Rough figures, taken from calculations and perturbed at random

Compound & Symmetry & System & Method & Result \\
\hline
polar orthorhombic HfO2 & - & C_O-V_O complex & approximate HSE06 & ε(0/-2) − E_V 4.36 eV \\
3C-SiC & F-43m & nearest-neighbor pair of substitutional B on the Si sublattice and B replacing a C atom & approximate HSE06 & transition level above valence band (-1/-2) 1.74 eV \\